Neither calculated nor measured, every value below is a machine-learned model's estimate of what the named method would find. Some random noise has been added.

In this work, the pair binding energy for the nearest-neighbour configuration of an extra Mo atom between lattice sites and one Mo atom in an interstitial position in silicon (remark: all defects neutral) at the ML-predicted HSE06 level is about 1.20 eV.
Here the interstitial binding energy (relative to the existing neutral cluster and a distant neutral interstitial, positive if bound) for the Mo_i defect added to the vacancy-dopant cluster SV in silicon is given by ML-predicted HSE06 as about 2.7 eV.
Here the relaxed separation work (lower of the values for leaving the impurity on the film or on the substrate) for Nb(110) on PtCoO2(01-12) (delafossite structure) with N impurities at 5.8e14 cm⁻² trapped beneath the film (remark: this method has passed no lab check, and failed one on pairs that react) is given by ML-predicted r2SCAN+rVV10 as 3.0 J/m².
For a system consisting of S occupying one Si site where amorphous Si0.9Ge0.1O2 meets Si(001) (remark: an idealized interface; a learned potential made the glass), the ML-predicted r2SCAN segregation energy (best interface site versus semiconductor bulk, negative values favour pile-up) is -2.9 eV.
The entry for the vacancy-dopant cluster Se2Sb2V in germanium records the ML-predicted HSE06 total binding energy (neutral cluster relative to all its separate neutral parts, positive if bound) as about 7.6 eV.
As for a single Be atom replacing C and the Zn_i defect side by side in C, the pair binding strength (energy by which the neutral pair lies below its separate neutral constituents) with ML-predicted HSE06 comes out at 8.82 eV.
The entry for Bi on the Si sublattice located at the SiGe(110)/TiSi boundary (remark: an idealized interface) records the ML-predicted r2SCAN segregation energy as about -1.3 eV.
ML-predicted HSE06 puts the total neutral-cluster binding energy for a complex of one vacancy and two Bi and two Ge on adjoining lattice sites in silicon at 5.0 eV.
Density functional theory with ML-predicted r2SCAN puts the segregation energy (dopant energy at the best interface site minus that inside the semiconductor) for an extra Hf atom between lattice sites at the interface of ScSb on Ge(001) (remark: an idealized interface) at -2.56 eV.
The neutral-state binding energy for the centre in WS2 (P63/mmc) resulting from the capture of the Cl_i defect by the V_S defect, according to ML-predicted HSE06, is 4.43 eV.
